Estimates from a network trained on simulations (not calculations)

Mg2N3V (Cc) | ML-r²SCAN | modulus of rigidity: 61 GPa
Br3Li7O2 (I4/m) | ML-r²SCAN | modulus of rigidity: 21.9 GPa
GaMoTa (I4mm) | ML-r²SCAN | modulus of rigidity: 110 GPa
(SeH4)6Ag6RhF21 (R-3) | ML-r²SCAN+rVV10 | modulus of rigidity: 6.9 GPa